Surrogate-model predictions

4H-SiC, Pt at a site normally held by Si paired with Mg substituting for C at nearest-neighbour distance | ML-HSE06 (remark: shallow levels aren't counted) | transition level above valence band (-1/-2): 2.05 eV
wurtzite AlN, complex of the nitrogen vacancy and a vacancy on the nitrogen site | surrogate HSE06 | binding energy for E_F pinned at the valence band's top: -2.7 eV
monoclinic ZrO2 in P21/c, Sb atom occupying a Zr site next to W on the Zr site | ML-HSE06 (remark: shallow levels aren't counted) | +2/+1 thermodynamic level below the CBM: 1.87 eV
alpha-Al2O3 in R-3c, nearest-neighbour configuration of In occupying one Al site and the Be-on-Al substitution | ML-HSE06 (remark: shallow levels aren't counted) | energy of the -1/-3 transition below the conduction band bottom: 0.08 eV